Within ML-r²SCAN, Br₆NaSb (C2/m, #12) (at 300 K) is found to have a polycrystalline lattice thermal conductivity (100 nm grain size) of 0.51 W/mK. Within ML-r²SCAN, O₄PTi₂ (P-1, #2) (at 300 K) is found to have a polycrystalline lattice thermal conductivity (100 nm grain size) of 4.9 W/mK. Within ML-r2SCAN+U, Bi₂CoInO₆ (R3, #146) (at 300 K) is found to have a polycrystalline lattice thermal conductivity (100 nm grain size) of 2.51 W/mK. Within ML-r2SCAN+rVV10, spinel MgS₄Yb₂ (at 300 K) is found to have a polycrystalline lattice thermal conductivity (100 nm grain size) of 3.76 W/mK. Ba₅O₂Sb₂ (P4/mmm, #123) (at 300 K) was studied in ML-r2SCAN+rVV10, where its polycrystalline lattice thermal conductivity (100 nm grain size) equals 0.89 W/mK. CeF₈Zn₂ (C2/m, #12) (at 300 K) was studied in ML-r²SCAN, where its polycrystalline lattice thermal conductivity (100 nm grain size) equals 1.92 W/mK. Within ML-r²SCAN, Al₆Lu₉O₂₅Sb (Cm, #8) (at 300 K) is found to have a polycrystalline lattice thermal conductivity (100 nm grain size) of 3.37 W/mK. Mg3V2O8 (R-3m) (at 300 K) was studied in ML-r²SCAN, where its polycrystalline lattice thermal conductivity (100 nm grain size) equals 6.7 W/mK. Within ML-r²SCAN, CuIrLaO₆ (P-31c, #163) (at 300 K) is found to have a polycrystalline lattice thermal conductivity (100 nm grain size) of 2.94 W/mK. Within ML-r²SCAN, magnesium bromide (Pbcn, #60) (at 300 K) is found to have a polycrystalline lattice thermal conductivity (100 nm grain size) of 1.73 W/mK. Within ML-r2SCAN+U, In₂MoNiS₆ (P2₁/c, #14) (at 300 K) is found to have a polycrystalline lattice thermal conductivity (100 nm grain size) of 1.44 W/mK. Within ML-r²SCAN, CaIrO₄ (P6₃/mmc, #194) (at 300 K) is found to have a polycrystalline lattice thermal conductivity (100 nm grain size) of 4.9 W/mK. Ba₂N₂Ni (I4/mmm, #139) (at 300 K) was studied in ML-r²SCAN, where its polycrystalline lattice thermal conductivity (100 nm grain size) equals 2.95 W/mK. Within ML-r2SCAN+U, Ba₂FeO₂S₄Sb (Pm, #6) (at 300 K) is found to have a polycrystalline lattice thermal conductivity (100 nm grain size) of 1.25 W/mK. trirutile nickel antimonate (at 300 K) was studied in ML-r²SCAN, where its polycrystalline lattice thermal conductivity (100 nm grain size) equals 15.2 W/mK. Within ML-r2SCAN+U, BaFe₃Gd₃O₁₂Ti (R3, #146) (at 300 K) is found to have a polycrystalline lattice thermal conductivity (100 nm grain size) of 2.12 W/mK. K₂MnO₄Si (Pna2₁, #33) (at 300 K) was studied in ML-r2SCAN+U, where its polycrystalline lattice thermal conductivity (100 nm grain size) equals 0.87 W/mK. Within ML-r²SCAN, Sn3UO6N3 (P63/m) (at 300 K) is found to have a polycrystalline lattice thermal conductivity (100 nm grain size) of 2.19 W/mK. Cu₄NbS₂TaTe₄ (Pm, #6) (at 300 K) was studied in ML-r²SCAN, where its polycrystalline lattice thermal conductivity (100 nm grain size) equals 1.92 W/mK. Within ML-r²SCAN, AlBa₄NbO₈ (I-42d, #122) (at 300 K) is found to have a polycrystalline lattice thermal conductivity (100 nm grain size) of 1.80 W/mK. Within ML-r²SCAN, copper(II) tantalate (Pbcn, #60) (at 300 K) is found to have a polycrystalline lattice thermal conductivity (100 nm grain size) of 3.82 W/mK. AgMnO₇Zr₂ (Pmm2, #25) (at 300 K) was studied in ML-r2SCAN+U, where its polycrystalline lattice thermal conductivity (100 nm grain size) equals 1.87 W/mK. calcium molybdate (P2₁/c, #14) (at 300 K) was studied in ML-r²SCAN, where its polycrystalline lattice thermal conductivity (100 nm grain size) equals 1.11 W/mK. Within ML-r2SCAN+U, Ge₃MnO₁₆V₈ (Pnma, #62) (at 300 K) is found to have a polycrystalline lattice thermal conductivity (100 nm grain size) of 5.6 W/mK. Within ML-r2SCAN+rVV10, ClErTe (P4/nmm, #129) (at 300 K) is found to have a polycrystalline lattice thermal conductivity (100 nm grain size) of 2.55 W/mK. Within ML-r²SCAN, vanadium pentoxide (Pmmn, #59) (at 300 K) is found to have a polycrystalline lattice thermal conductivity (100 nm grain size) of 5.2 W/mK. Within ML-r²SCAN, K₂Nb₂S₃Te (Pmc2₁, #26) (at 300 K) is found to have a polycrystalline lattice thermal conductivity (100 nm grain size) of 2.98 W/mK. Within ML-r2SCAN+rVV10, HoNaTe₂ (Cmcm, #63) (at 300 K) is found to have a polycrystalline lattice thermal conductivity (100 nm grain size) of 1.50 W/mK. O₁₄Sn₃V₄ (P2₁/c, #14) (at 300 K) was studied in ML-r²SCAN, where its polycrystalline lattice thermal conductivity (100 nm grain size) equals 3.18 W/mK. ScNbFe2Sn2 (R3m) (at 300 K) was studied in ML-r²SCAN, where its polycrystalline lattice thermal conductivity (100 nm grain size) equals 6.3 W/mK. BaSrSn2Se2O12 (P312) (at 300 K) was studied in ML-r2SCAN+U, where its polycrystalline lattice thermal conductivity (100 nm grain size) equals 3.71 W/mK. Ga₂SSi (I-42d, #122) (at 300 K) was studied in ML-r²SCAN, where its polycrystalline lattice thermal conductivity (100 nm grain size) equals 5.3 W/mK.